Surrogate-model predictions

## I4/mmm Pt2Si(101) on P63/mmc Ti2InN(0001)
ML-predicted r2SCAN+rVV10 results
work of separation (WoS): 4.4 J/m^2

## orthorhombic Ca2Ge(100) grown on tetragonal YPO4(110)
ML-predicted r2SCAN+rVV10 results
work of separation (WoS): 0.72 J/m^2

## TiO2(101) (anatase structure) with a Zn(0001) overlayer
ML-predicted r2SCAN+rVV10 results
remark: this method failed a lab check: a work of adhesion's change between two substrates
interfacial cleavage energy: 0.57 J/m^2

## Pmc21 AlInN2(100) [wurtzite (11-20)] on Fm-3m NaCl(110)
ML-predicted r2SCAN+rVV10 results
work of separation (WoS): 0.79 J/m^2

## R-3m PtTe(0001) on I4/mmm In(101)
ML-predicted r2SCAN+rVV10 results
work of separation (WoS): 0.71 J/m^2

## Pnnm RuAs2(101) on F-43m ZnTe(110)
ML-predicted r2SCAN+rVV10 results
work of separation (WoS): 0.92 J/m^2

## α-Ti2Se(010) grown on trigonal HfTe2(0001)
ML-predicted r2SCAN+rVV10 results
work of separation (WoS): 1.08 J/m^2

## cementite-type Cr3C(001) grown on scheelite HfGeO4(001)
ML-predicted r2SCAN+rVV10 results
remark: this method failed a lab check: work of separation
work of separation (WoS): 2.75 J/m^2

## hexagonal Zr5Ge3(10-10) grown on cubic NbC(100)
ML-predicted r2SCAN+rVV10 results
work of separation (WoS): 3.28 J/m^2

## P3121 Te(10-10) on R-3 Ba2BiSbO6(11-20)
ML-predicted r2SCAN+rVV10 results
work of separation (WoS): 0.35 J/m^2

## tetragonal CuMnAs(100) grown on orthorhombic Ru5Si3(100)
ML-predicted r2SCAN+rVV10 results
work of separation (WoS): 3.29 J/m^2

## I4/mmm In(110) on I4/mcm Hf2Ge(101)
ML-predicted r2SCAN+rVV10 results
work of separation (WoS): 2.14 J/m^2